# Predictions of a model fitted to DFT for possibly hypothetical materials (not first-principles results)

According to ML-r²SCAN+rVV10 with HSE06 band edges, Im-3m Na(110) on 4H SiC(0001)A (remark: this method failed a lab check) has an n-type Schottky barrier of 1.82 eV.
According to ML-r²SCAN+rVV10 with HSE06 band edges, P63/mmc Ti(0001) on Fm-3m LaN(100) (remark: this method failed a lab check) has an n-type Schottky barrier of -0.50 eV.
At the ML-r²SCAN+rVV10 with HSE06 band edges level, V3Si(110) [Pm-3n] deposited on GeO2(100) [P4_2/mnm] (remark: this method failed a lab check) shows an n-type Schottky barrier of -0.09 eV.
At the ML-r²SCAN+rVV10 with HSE06 band edges level, R-3m Bi3Se4(0001) on Cmce KO(111) (remark: this method failed a lab check) shows an n-type Schottky barrier of 3.40 eV.